Cd$_2$Sn$_2$O$_7$ (Fd-3m) / ML-r²SCAN / hole effective mass: 3.8 mₑ
Y$_3$Ni$_4$Ge$_2$ (C2/m) / ML-r²SCAN / formation energy per atom: -0.63 eV atom⁻¹
bismuth-II, La in dilute solid solution / ML-r²SCAN+rVV10 / enthalpy of solution from the pure element: -1.79 eV
Ca3Cu6SiGe2 (P63/mmc) / ML-GGA-PBEsol / room-temperature resistivity: 21.4 μΩ cm
interface between Nb(110) and LaGaO$_3$(010) (orthorhombic perovskite structure) / ML-r²SCAN+rVV10 with HSE06 band edges / electron Schottky barrier: 1.98 eV
Sc$_2$CSn (P4$_1$22) / ML-r²SCAN / estimated E$_g$: 0.00 eV
AgCuInGaTe4 (I-4), Si on Ga's site, in the growth that favours it most / ML-r²SCAN+rVV10 with HSE06 band edges (remark: further charges may be stable) / formation energy (E$_F$ = E$_g$/2): 0.64 eV
BaSnRuO$_5$ (Pbam) / ML-r²SCAN (remark: without LO-TO splitting) / highest phonon wavenumber at q = 0 (without LO–TO splitting): 710 1/cm
BaYCuSe$_3$ (Cmcm), substitutional N impurity at the Se site / ML-r²SCAN+rVV10 with HSE06 band edges (remark: further charges may be stable) / (-/0) acceptor level above the valence band: 0.17 eV
half-Heusler VFeSb(110) deposited on monoclinic Ga$_2$O$_3$(100) / ML-r²SCAN+rVV10 with HSE06 band edges / valence band step from Ga$_2$O$_3$ to VFeSb: 3.25 eV
Zr8OsC3O4 (P-1), (-111) surface / ML-r²SCAN / surface energy γ: 1.53 J m⁻²
Pt2Te3 on O-terminated diamond(111) / ML-r²SCAN / interfacial energy per unit area (γ$_{int}$): -1.34 J m⁻²
Sn3O4 (P-1) / ML-r²SCAN / estimated E$_g$: 1.85 eV
Sb$_2$Te$_2$Se (R3m), Se-on-Sb antisite defect / ML-r²SCAN+rVV10 with HSE06 band edges (remark: further charges may be stable) / (-/0) acceptor level above the valence band: 0.14 eV
Sr3As4 (Fdd2), C on As's site / ML-HSE06 (remark: further charges may be stable) / (-/0) acceptor level above the valence band: 1.00 eV
Li$_2$MgHfS$_4$ (C2/m) / ML-HSE06 / estimated E$_g$: 2.22 eV
FeTa$_3$(AsO$_4$)$_6$ (R3) / ML-HSE06 / optical dielectric constant: 3.21
FrKMn2Cl6 (P21) / ML-r²SCAN+rVV10 / hole effective mass: 10.0 mₑ
KNbO$_3$/LaGa$_x$Sc$_{1-x}$O$_3$ (x = 0.5) heterojunction, (001) orientation, at the in-plane lattice constant of La$_{0.5}$Y$_{0.5}$ScO$_3$ / an ML model of a dielectric-dependent hybrid + SOC (remark: this method failed a lab check) / valence band step from LaGa$_{0.5}$Sc$_{0.5}$O$_3$ to KNbO$_3$: 0.20 eV
a-Te$_{63}$As$_{37}$ / ML-r²SCAN+D3 (remark: a learned potential made the glass) / energy of formation (E$_{form}$): 0.12 eV atom⁻¹
RuSn$_2$ (I4/mcm) / ML-r²SCAN (remark: without LO-TO splitting) / highest phonon wavenumber at q = 0 (without LO–TO splitting): 219 1/cm
ordered Li$_3$Mg$_{0.5}$Cd$_{1.5}$SbO$_6$ (P2), substitutional In impurity at the Mg site / an ML model of the study of a defect (r²SCAN, against HSE06's band edges, with one trapped carrier's self-interaction removed) (remark: further charges may be stable) / defect formation energy at mid-gap under the most favorable growth conditions: -0.64 eV
a-Sn$_{68}$Te$_{20}$S$_7$Al$_5$ / ML-r²SCAN+rVV10 (remark: a learned potential made the glass) / density (d): 5.64 g/cm3
CuZn2BSe4 (Ibam) / ML-HSE06 / estimated E$_g$: 2.07 eV
Pd (Fm-3m), dilute Si solute / ML-r²SCAN / enthalpy of solution from the pure element: -1.83 eV
Zr2Co3In (C2/m), (31-2) surface / ML-r²SCAN / surface energy γ: 1.77 J m⁻²
cubic Ba$_3$SnO(111) grown on rock-salt MgO(100) / ML-r²SCAN+rVV10 (remark: this method failed a lab check) / ideal work of separation (W$_{sep}$): 0.55 J m⁻²
WCS5 (C2/c) / ML-r²SCAN / bulk modulus B$_0$: 13.1 GPa
ScSi/ZnO(0001) contact / ML-r²SCAN with HSE06 band edges (remark: this method failed a lab check) / electron Schottky barrier: -0.59 eV
film of a-Y$_{0.6}$La$_{0.4}$O$_{1.5}$ on SiGe / ML-r²SCAN with hybrid band edges (remark: a learned potential made the glass; this method failed a lab check) / conduction band discontinuity (barrier for electrons): 2.07 eV
La8In2Al (Immm) / ML-r²SCAN / estimated E$_g$: 0.00 eV
SrBiSe$_2$F (P4/nmm), neutral Sr vacancy, Sr-rich limit / ML-r²SCAN+rVV10 / energy of formation: 7.86 eV